| compound | symmetry | case | method | remark | result |
|---|---|---|---|---|---|
| Zn29Co6BiN4 | P2/m | (001) surface | an ML model of the study of adsorption in HSE06 (starting from r²SCAN's structures) | - | CO adsorption energy (HSE06) -0.59 eV |
| B₂Br₁₂CdCs₄ | R3̄m | - | ML-r²SCAN and r²SCAN+rVV10 | - | low-frequency dielectric constant 6.19 |
| Al₂O₃ with a Hf₃Sc overlayer | - | - | ML-r²SCAN | a learned potential made the glass; this method failed a lab check | metal gate effective work function 3.57 eV |
| F₅H₈Np₂Ti | Pnma | - | ML-r²SCAN+U+rVV10 | - | effective mass of electrons 18.2 mₑ |
| WMnRuSn | F-43m | - | ML-r²SCAN | - | intraband plasma frequency 3.29 eV |
| NiBi2BO4 | P41212 | (201) surface | ML-r²SCAN | - | surface energy 0.43 J/m2 |
| CdCu₂SnTe₄ | I4̄2m | lithium-on-cadmium substitution (Li(Cd)) | ML-r²SCAN+rVV10 with HSE06 band edges | further charges may be stable | trap level Et − Ev (+/0) 0.01 eV |
| gold | Fm3̄m | dilute limit of Si doping | ML-r²SCAN | - | solution energy relative to the elemental solute 0.98 eV |
| F₃OSb | P2₁/m | - | ML-r²SCAN+rVV10 | - | bulk elastic modulus 31.4 GPa |
| LaGaSi2 | P-3m1 | Ga and Si on each other's sites, charge: 0 | ML-r²SCAN | - | antisite pair formation energy (nearby sites) 0.33 eV |
| Sc2WO6 | P42/mnm | at 300 K | ML-r²SCAN | - | lattice thermal conductivity without isotope scattering 9.9 W/(m K) |
| monolayer antimonene on Au(111) | - | - | ML-r²SCAN+rVV10 with HSE06 band edges | this method failed a lab check | Ec − EF at the interface 0.76 eV |
| amorphous Si59B22Al12Ti7 oxide | - | - | ML-r²SCAN with HSE06's shift | a learned potential made the glass; this method failed a lab check | estimated optical gap E_opt from Tauc extrapolation 4.90 eV |
| AsLaPd | P3̄m1 | - | ML-r²SCAN | - | intraband plasma frequency 1.36 eV |
| Na₂PdRh₂Se₆ | C2/m | - | ML-r²SCAN and r²SCAN+rVV10 | - | high-frequency dielectric constant 13.5 |
| amorphous Te₅₀Se₂₆Ge₂₄ | - | - | ML-r²SCAN+rVV10 | a learned potential made the glass | formation energy per atom -0.02 eV per atom |